C8H10BaN2O7 (space group C2/c); ML-r2SCAN+rVV10; mh: 7.7 mₑ
Ba1 Zn5 (space group P6/mmm), zinc interstitial migration, path: the easiest; ML-r2SCAN on a learned potential's paths; activation barrier for hopping: 0.13 eV
Ba2 In4 Te3 Zn1 (space group P-4m2); ML-r²SCAN; ωp: 2.93 eV
Bi6 Mg3 S4 Se8 (space group P2_1/c), (110) slab, from the bulk band edges; ML-r²SCAN; ionisation energy: 5.52 eV
Si3Ge(110) [diamond structure (100)]/MgTa2O6(101) stack; ML-r2SCAN+rVV10 with HSE06 band edges; ΔEv (Si3Ge relative to MgTa2O6): 3.68 eV
melt-quenched amorphous germanium-tellurium-selenium (30 at.% Ge, 31 at.% Te and 39 at.% Se); ML-r2SCAN+rVV10 (remark: a learned potential made the glass); energy of formation ΔEf: -0.08 eV per atom
Cu8P2S5 (space group Cm), (010) surface; ML-r2SCAN+rVV10; ionisation energy: 5.34 eV
AuAl2(111) contact to monolayer WSi2N4; ML-r2SCAN+rVV10; unrelaxed separation energy per unit area: 0.30 J/m^2
Al1 B1 H1 K1 O3 (space group I-42d), iron substitutional on boron (Fe_B); ML-r2SCAN with HSE06 band edges (remark: further charges may be stable); (0/-1) charge transition level above the VBM: 4.29 eV
amorphous Zn47Sn33As20 oxide; ML-r²SCAN (remark: a learned potential made the glass); εs: 13.2
melt-quenched amorphous Si-Mg-Y-O (cation ratio Si:Mg:Y = 59:25:16); ML-HSE (remark: a learned potential made the glass); estimated band gap including tail states: 5.66 eV
Cu3 Hf1 Se4 (space group P-43m); ML-HSE; estimated electronic band gap: 0.00 eV
CdTe(100)/ZnTe(100) stack, lattice match 2; ML-r2SCAN+rVV10 with HSE06 band edges; ΔEv (CdTe relative to ZnTe): -0.21 eV
GaN(10-10) covered by Y2In; ML-r2SCAN with HSE06 band edges (remark: this method failed a lab check); n-type Schottky barrier height: 0.92 eV
Mg5TeSe4 (space group I-4); ML-HSE06 with spin-orbit coupling where it matters, over all directions; electron effective mass m*: 0.228 mₑ
ZrSiSe contact to monolayer TiS3; ML-r2SCAN+rVV10 with HSE06 band edges (remark: this method failed a lab check); n-type Schottky barrier height: 0.35 eV
Ga1 La8 Ni2 (space group P2_1/c); ML-r²SCAN; shear elastic modulus: 12.6 GPa
Ta2O5(111) with a Sc(0001) overlayer; ML-r2SCAN+rVV10 with HSE06 band edges; n-type Schottky barrier height: 0.52 eV
Zr (space group P6_3/mmc), single scandium impurity atom; ML-r²SCAN; enthalpy of dissolution of the solute from its elemental form: -0.02 eV
Ag1 In1 Se2 (space group I-42d), (110) slab; ML-r2SCAN+rVV10; ionisation energy: 5.82 eV
melt-quenched amorphous Si-Sc-O (cation ratio Si:Sc = 58:42); ML-r²SCAN (remark: a learned potential made the glass); estimated band gap including tail states: 4.30 eV
ferroelectric orthorhombic HfO2(100)/hexagonal GaN(10-10) stack; ML-r2SCAN+rVV10 with HSE06 band edges; ΔEv (HfO2 relative to GaN): -2.05 eV
Er1 P1 Zr1 (space group P-3m1); ML-r²SCAN; shear elastic modulus: 44.9 GPa
PoTi2SnO7 (space group Cm); ML-r²SCAN; E_f: -2.32 eV per atom
Au5 Pt5 V2 (space group C2/m), (20-1) slab; an ML model of the study of adsorption in HSE06 (starting from r2SCAN's structures); DFT-HSE06 adsorption energy of atomic hydrogen: -0.39 eV
Sc1 Se3 (space group P2_1/m), fluorine substitutional on selenium (F_Se); ML-r2SCAN+rVV10 with HSE06 band edges (remark: further charges may be stable); (+1/0) charge transition level above the VBM: 0.41 eV
Sc4AuGaC2 (space group P-6m2); ML-r²SCAN; estimated electronic band gap: 0.00 eV
NiRuF6 (space group R-3), (01-12) surface, from the bulk band edges; ML-HSE; ionisation energy: 8.74 eV
Al2 Ca2 Cu4 Ta1 W2 (space group P-3m1); ML-r²SCAN; shear elastic modulus: 45.6 GPa
GaN channel with an a-Ta0.6Al0.4Se2.1 dielectric; ML-r2SCAN with hybrid band edges (remark: a learned potential made the glass; this method failed a lab check); ΔEc (Ta0.6Al0.4Se2.1 minus GaN): 1.02 eV
In1 N17 Si6 Ti6 (space group Pn-3m), (Ti_N + N_Ti) defect complex, charge: 0; ML-r²SCAN; energy cost of swapping two nearby atoms: 7.26 eV
C6 Cs2 P4 Pd3 (space group C222_1), temperature: 300; ML-r²SCAN; mean κ_lat at room temperature with no phonon–isotope scattering (r2SCAN phonon BTE): 2.63 W/(m·K)